README: all listed values are machine-learned estimates of what the stated method would give and should not be cited as calculations or measurements. Some random noise has been added.

For reference, the estimated r²SCAN interface segregation energy for the a-Ga₀.₇La₀.₃O₁.₅/Si(001) interface with a single H interstitial (remark: an idealized interface; a learned potential made the glass) is -1.3 eV.
Within the estimated r²SCAN approximation, the segregation energy (final minus initial energy as the dopant leaves the semiconductor interior for the best interface site) for a single H interstitial located at the Ge(110)/Ni₂Ge (Co2Si type) boundary (remark: an idealized interface) takes the value -1.1 eV.
The estimated r²SCAN data give the film-substrate work of separation (including relaxation, with the impurity remaining on the surface where it is more stable) for the In(101)/LiNbO₃(112̄0) stack with B impurities at 1.1e15 cm⁻² between the layers (remark: not checked against measurements) as 0.8 J/m^2.
Here the segregation energy (dopant energy at the best interface site minus that inside the semiconductor) for Mg substituting for Si at the interface that Si(110) forms with W (remark: an idealized interface) is given by estimated r²SCAN as about -2.4 eV.
Property: vacancy-dopant cluster binding energy (amount by which the neutral cluster lies below all its isolated neutral parts); system: the vacancy-centred BSb2V cluster in germanium (Ge); estimated HSE value: 3.1 eV.
For the Tl(0001)/Na₂O(111) junction incorporating C impurities at 1.2e15 cm⁻² (remark: this method failed a lab check: a work of adhesion's change between two substrates), the estimated r²SCAN+rVV10 relaxed work of separation is 0.5 J/m^2.
The entry for substitutional Ga on the Si site at the CaAl₂/Si(111) interface (remark: an idealized interface) records the estimated r²SCAN segregation energy as -0.9 eV.
Estimated HSE puts the binding energy Eb (positive = bound) for neutral defects for the vacancy–Sr complex (VGe–SrSi) in zinc-blende Si0.5Ge0.5 (ordered arrangement of the alloy atoms) at 2.9 eV.
Question: For a nearest-neighbor Co(i)–Mn(Si) pair in zinc blende SiGe (atomically ordered alloy), what is the binding energy (positive if they attract) (between neutral defects) in estimated HSE? Answer: about 2.2 eV.
Modelling the Mo₃Ge/Si(111) interface with the Al interstitial (remark: an idealized interface) with estimated r²SCAN, one finds that the segregation energy per dopant atom is about -2.2 eV.
Evaluating the pair binding energy for neutral defects (> 0 is attractive) for the complex formed by N incorporated on the F sublattice and B incorporated on the Ca sublattice in cubic calcium difluoride (CaF₂) (Fm3̄m) with estimated HSE gives 5.52 eV.
Using estimated HSE, we find that the binding energy of the complex for neutral pair from neutral constituents (> 0 is attractive) for P_Ti–Nᵢ in rutile (titanium dioxide) is about 2.97 eV.
In the case of a layer of Sr(111) on a substrate of W₂B(101) with 1.75 ML of O sandwiched between them (remark: this method has passed no lab check, and failed one on pairs that react), the relaxed film-substrate work of separation from estimated r²SCAN+rVV10 is about 2.7 J/m^2.
Evaluating the best-site segregation energy for As substituting for Si at the interface of Si(110) with an overlayer of TiAl (remark: an idealized interface) with estimated r²SCAN gives about -0.9 eV.
Estimated work of adhesion (energy per area to part the interface into relaxed surfaces, leaving the impurity where the energy is lower) for baddeleyite-structured ZrO₂(111) coated with Cr(110), with O at an areal density of 12.1 nm^-2 at the boundary (remark: not checked against measurements) (estimated r²SCAN): 0.72 J/m^2.
